formula, space group, case, theory, remark, result
In0.875Ga0.125As0.4375P0.5625/GaP0.375Sb0.625 on InP(001), -, -, ML-HSE06+SOC, this method failed a lab check, hole barrier from the first layer into the second -0.58 eV
CaIn4Co2, Cmmm, -, ML-r2SCAN, -, formation energy -0.08 eV per atom
TiTe2, R-3m, -, ML-r2SCAN+rVV10, -, bulk modulus 28.6 GPa
K3SeF, Pm-3m, (111) surface, ML-r2SCAN+rVV10, -, surface energy 0.45 J/m²
P63/mmc MoS2(0001) on Im-3 IrSb3(110), -, -, ML-r2SCAN+rVV10, this method failed a lab check, work of separation 0.48 J/m²
GaSb–AlxGa1−xSb (x = 0.9375) heterointerface on InAs(001), -, -, ML-HSE06+SOC, this method failed a lab check, hole barrier from the first layer into the second 0.42 eV
AlP(100) [F-43m] covered by Au(100) [Fm-3m], -, -, ML-r2SCAN+rVV10 with HSE06 band edges, this method failed a lab check, electron barrier 1.02 eV
"(Ga,Be)O_x-inserted amorphous SiO2/HfO2 (inserted cations: 75% Ga, 25% Be)", -, -, ML-r2SCAN, a learned potential made the glass; this method failed a lab check; the HfO2 is largely crystalline, threshold shift 0.131 V
Cmcm CaTi2O4(001) on F-43m ZnTe(110), -, -, ML-r2SCAN+rVV10 with HSE06 band edges, this method failed a lab check, electron barrier 0.69 eV
K2MnHf3O2F12, Imm2, -, ML-PBEsol+U, -, electronic permittivity 2.52
IrCu48Sn15, Fmm2, -, ML-r2SCAN, -, formation energy 0.03 eV per atom
InP–AlxGa1−xAs (x = 0.1875) heterointerface on GaAs(001), -, -, ML-HSE06+SOC, this method failed a lab check, hole barrier from the first layer into the second -0.18 eV
Sb2Te2S, R3m, -, ML-r2SCAN+rVV10, -, hole mass 0.265 m_e
BaAgCrSe3, P21/m, "(001) surface, from the bulk band edges", ML-HSE06, -, ionization energy 4.92 eV
GaN–MgxZn1−xO (x = 0.0625) heterointerface on ZnO(0001), -, -, ML-HSE06+SOC, this method failed a lab check, electron barrier from the first layer into the second -0.23 eV
Cu8Sn, I4/mmm, (411) surface, ML-r2SCAN, -, work function 4.58 eV